According to ML-DFT (r2SCAN), crystalline Ru3Hf on top of HfO2, interfacial oxygen 4.5 nm⁻² (remark: a learned potential made the glass) has a rigid work of separation of 3.47 J m-2.

According to ML-DFT (r2SCAN), crystalline Pd3Al on top of ZrO2 (remark: a learned potential made the glass) has a rigid work of separation of 1.46 J m-2.

According to ML-DFT (r2SCAN), V3Ag on top of SiO2 (remark: a learned potential made the glass) has a rigid work of separation of 0.78 J m-2.

At the ML-DFT (r2SCAN) level, Nb3Au on amorphous SiO2 (remark: a learned potential made the glass) shows a rigid work of separation of 1.05 J m-2.

At the ML-DFT (r2SCAN) level, largely disordered Al3Pt on top of HfO2 (remark: a learned potential made the glass) shows a rigid work of separation of 2.45 J m-2.

At the ML-DFT (r2SCAN) level, crystalline WZrC2 on top of HfO2 (remark: a learned potential made the glass) shows a rigid work of separation of 1.85 J m-2.

At the ML-DFT (r2SCAN) level, OsPt on top of HfO2 (remark: a learned potential made the glass) shows a rigid work of separation of 1.75 J m-2.

At the ML-DFT (r2SCAN) level, BaCr on amorphous Al2O3 with 7 O/nm² between them (remark: a learned potential made the glass) shows a rigid work of separation of 2.11 J m-2.